Predictions of a model fitted to DFT (not calculations):

The (150) surface of SrPdMg2 (Cmcm) was studied in ML-DFT-r2SCAN, where its E<sub>vac</sub> − E<sub>F</sub> equals 3.06 eV.
K3As2Te4 (P21/c) was studied in ML-DFT-r2SCAN, where its enthalpy of formation equals -0.70 eV/atom.
Within ML-r2SCAN with HSE06 band edges, Tb<sub>Sr</sub> in monoclinic Sr<sub>2</sub>SiO<sub>4</sub> (P2<sub>1</sub>/c, monoclinic) (at the allowed chemical potentials that minimize its formation energy) (remark: further charges may be stable) is found to have a defect formation energy at mid-gap of -0.64 eV.
Within ML-DFT-HSE06, triclinic C<sub>12</sub>H<sub>28</sub>N<sub>2</sub>O<sub>4</sub>Pd (P-1, triclinic) is found to have a high-frequency dielectric constant of 2.49.